Surrogate-model predictions

HfSiO4 (I4_1/amd, tetragonal), pair made of a Cl interstitial and a Co interstitial
functional: ML-estimated HSE06
remark: shallow levels aren't counted
transition level above valence band (+1/0): 3.66 eV

diamond cubic Si (Fd-3m, cubic), pair made of Ag on a lattice site and Pd on a lattice site
functional: estimated HSE06
remark: shallow levels aren't counted
transition level above valence band (0/-1): 0.62 eV

theta-Al2O3 (C2/m), Si on O's site next to Y on Al's site
functional: ML-predicted HSE06
remark: shallow levels aren't counted
transition level above valence band (+2/+1): 2.74 eV

ZrSiO4 (I4_1/amd, tetragonal), pair made of substitutional Ag on the Si site and substitutional La on the Zr site
functional: ML-HSE06
remark: shallow levels aren't counted
transition level above valence band (-2/-3): 2.53 eV

tetragonal SrTiO3, pair made of substitutional Cu on the Sr site and substitutional Se on the O site
functional: estimated HSE06
remark: shallow levels aren't counted
transition level above valence band (+7/+5): 0.53 eV

B3 AlAs, pair made of substitutional Li on the Al site and substitutional W on the Al site
functional: surrogate HSE06
remark: shallow levels aren't counted
transition level above valence band (0/-1): 1.11 eV

α-quartz SiO2, pair made of substitutional As on the O site and substitutional F on the O site
functional: ML-estimated HSE06
remark: shallow levels aren't counted
transition level above valence band (+3/+2): 0.26 eV

BN (F-43m, cubic), pair made of substitutional Sc on the B site and a Cu interstitial
functional: ML-estimated HSE06
remark: shallow levels aren't counted
transition level above valence band (0/-1): 4.7 eV

2H-WSe2, pair made of substitutional Si on the Se site and substitutional Sn on the W site
functional: ML-estimated HSE06
remark: shallow levels aren't counted
transition level above valence band (0/-1): 0.36 eV

beta-Si3N4, pair made of substitutional Ca on the Si site and substitutional Ge on the Si site
functional: ML-HSE06
remark: shallow levels aren't counted
transition level above valence band (-2/-4): 5.38 eV

wurtzite GaN (P63mc), Sr on Ga's site next to interstitial Ga
functional: ML-estimated HSE06
remark: shallow levels aren't counted
transition level above valence band (+2/0): 2.92 eV

HfO2 (Pca2_1, orthorhombic), pair made of substitutional N on the O site and substitutional S on the O site
functional: ML-estimated HSE06
remark: shallow levels aren't counted
transition level above valence band (+3/+1): 1.94 eV

sphalerite ZnTe, pair made of substitutional Br on the Te site and substitutional O on the Te site
functional: ML-estimated HSE06
remark: shallow levels aren't counted
transition level above valence band (+1/0): 2.14 eV

monoclinic ZrO2 (P2_1/c, monoclinic), pair made of substitutional Be on the Zr site and substitutional Y on the Zr site
functional: estimated HSE06
remark: shallow levels aren't counted
transition level above valence band (0/-1): 1.02 eV

rutile GeO2, pair made of substitutional Ag on the Ge site and a vacant Ge site
functional: ML-HSE06
remark: shallow levels aren't counted
transition level above valence band (-2/-3): 2.11 eV

wurtzite ZnO (P6_3mc, hexagonal), pair made of substitutional Ag on the Zn site and substitutional C on the O site
functional: ML-estimated HSE06
remark: shallow levels aren't counted
transition level above valence band (+3/+1): 1.23 eV